Machine-learning estimates, not calculations

We ran ML-estimated r²SCAN+rVV10 on Pbcn W2C(010)/P-3m1 AgScSe2(10-12) (remark: this method failed a lab check: work of separation) and found that its work per unit area to separate the interface into two free surfaces is 2.27 J/m^2.